Estimated by a model fitted to DFT

formula & theory & interfacial work of separation [J/m²] \\
\hline
P2$_{1}$2$_{1}$2$_{1}$ Ag$_{2}$SiO$_{3}$ (001) on an I$\bar{4}$ BAsO$_{4}$ (100) substrate & estimated r2SCAN+rVV10 & 1.57 \\